ML-r²SCANh predicts that monoclinic AsTeO4Br (space group Pm) (remark: without LO-TO splitting) has a maximum zone-center phonon frequency (no LO-TO splitting) of 916 cm-1. ML-r²SCANh predicts that rhombohedral AlCdSbS (space group R3m) (remark: without LO-TO splitting) has a maximum zone-center phonon frequency (no LO-TO splitting) of 405 cm-1. ML-r²SCAN gives trigonal Zn6Mg4Ca3Ba2F30 (space group P-31m) (remark: without LO-TO splitting) a maximum zone-center phonon frequency (no LO-TO splitting) of 542 cm-1. ML-r²SCAN predicts that hexagonal BaHgCO3F2 (space group P63/m) (remark: without LO-TO splitting) has a maximum zone-center phonon frequency (no LO-TO splitting) of 1464 cm-1. ML-r²SCAN+U predicts that Cu2PdO3 (space group P42/mmc) (remark: without LO-TO splitting) has a maximum zone-center phonon frequency (no LO-TO splitting) of 655 cm-1. ML-r²SCANh gives monoclinic La3N2F3 (space group C2/m) (remark: without LO-TO splitting) a maximum zone-center phonon frequency (no LO-TO splitting) of 579 cm-1. ML-r²SCAN+rVV10 gives orthorhombic Mg3AsN (space group Imma) (remark: without LO-TO splitting) a maximum zone-center phonon frequency (no LO-TO splitting) of 585 cm-1. ML-r²SCAN predicts that cubic AuErGe (space group F-43m) (remark: without LO-TO splitting) has a maximum zone-center phonon frequency (no LO-TO splitting) of 151 cm-1. ML-r²SCAN+rVV10 gives rhombohedral CaAsTe (space group R32) (remark: without LO-TO splitting) a maximum zone-center phonon frequency (no LO-TO splitting) of 220 cm-1. ML-r²SCAN predicts that Na9Sr2VB3N9 (space group Iba2) (remark: without LO-TO splitting) has a maximum zone-center phonon frequency (no LO-TO splitting) of 1625 cm-1. ML-r²SCAN predicts that monoclinic Pd3Mg4Rb2F22 (space group C2/m) (remark: without LO-TO splitting) has a maximum zone-center phonon frequency (no LO-TO splitting) of 653 cm-1. ML-r²SCAN+U predicts that monoclinic Bi2NO4F (space group C2/c) (remark: without LO-TO splitting) has a maximum zone-center phonon frequency (no LO-TO splitting) of 1442 cm-1. ML-r²SCAN gives Sr3In3Ge2SbO14 (space group P321) (remark: without LO-TO splitting) a maximum zone-center phonon frequency (no LO-TO splitting) of 807 cm-1. ML-r²SCAN+U+rVV10 gives monoclinic CrNaF4 (space group P21/c) (remark: without LO-TO splitting) a maximum zone-center phonon frequency (no LO-TO splitting) of 641 cm-1. ML-r²SCAN+U predicts that trigonal U2CaBa3O9 (space group P-3m1) (remark: without LO-TO splitting) has a maximum zone-center phonon frequency (no LO-TO splitting) of 744 cm-1. ML-r²SCAN gives orthorhombic AlRaSi4O3N5 (space group Cmc21) (remark: without LO-TO splitting) a maximum zone-center phonon frequency (no LO-TO splitting) of 1150 cm-1. ML-r²SCAN gives orthorhombic CsBF4 (space group Pnma) (remark: without LO-TO splitting) a maximum zone-center phonon frequency (no LO-TO splitting) of 1162 cm-1. ML-r²SCAN+rVV10 gives monoclinic NiP2S6 (space group C2) (remark: without LO-TO splitting) a maximum zone-center phonon frequency (no LO-TO splitting) of 597 cm-1. ML-r²SCAN predicts that hexagonal Hf3La4CaO13 (space group P63) (remark: without LO-TO splitting) has a maximum zone-center phonon frequency (no LO-TO splitting) of 725 cm-1. ML-r²SCAN gives orthorhombic MgClF (space group P212121) (remark: without LO-TO splitting) a maximum zone-center phonon frequency (no LO-TO splitting) of 473 cm-1. ML-r²SCAN+rVV10 gives Na3YSc2S6 (space group R3) (remark: without LO-TO splitting) a maximum zone-center phonon frequency (no LO-TO splitting) of 333 cm-1. ML-r²SCAN gives triclinic Cu2Ga2V3ZrSrS10 (space group P-1) (remark: without LO-TO splitting) a maximum zone-center phonon frequency (no LO-TO splitting) of 383 cm-1. ML-r²SCAN+rVV10 gives monoclinic BeCdTe2 (space group Cm) (remark: without LO-TO splitting) a maximum zone-center phonon frequency (no LO-TO splitting) of 464 cm-1. ML-r²SCAN+rVV10 gives monoclinic Bi4Sr2Ca3 (space group C2/m) (remark: without LO-TO splitting) a maximum zone-center phonon frequency (no LO-TO splitting) of 194 cm-1.